# Output of a DFT surrogate for known or invented materials (not simulated directly)

- Rh$_4$CrAs$_3$ [P4/mmm]: ML-r²SCAN absorptive part of the interband relative permittivity at 5 eV 9.2